Rough figures, taken from calculations and perturbed at random

N on O's site next to Si on Al's site in rhombohedral LaAlO3 [R-3c] was studied in approximate HSE06, where its (+/0) thermodynamic transition level above the valence band edge equals 0.85 eV. Substitutional phosphorus paired with substitutional arsenic (P$_{Ge}$–As$_{Ge}$) in Ge was studied in approximate HSE06, where its (2+/+) thermodynamic transition level above the valence band edge equals 0.28 eV.